As$_{7}$S$_{13}$'s room-temperature ML-estimated high-frequency dielectric constant is 5.7.

As for LuBr$_{3}$, its ML-estimated optical dielectric constant is 3.28.

-- ML-estimated dielectric constant ε_∞ of AlS is 6.7

"Ga$_{14}$Sn$_{3}$O$_{27}$","ML-estimated high-frequency dielectric constant","3.49"